| Crystal | Symmetry | Theory | Bulk modulus [GPa] |
|---|---|---|---|
| Li2ZnGeSe4 | Pc | ML-r2SCAN+rVV10 | 38.5 |